Estimates for ideal, clean interfaces

{"formula": "cubic CoCr₂O₄(100)/cubic SrF₂(110)", "xc": "estimated r2SCAN+rVV10", "work of separation [J/m²]": 1.17}